Surrogate-model predictions

Cu2O [Pn-3m], Cl_O-W_Cu complex | ML-HSE06 (remark: shallow levels aren't counted) | CBM-referenced depth of ε(+2/0) 1.57 eV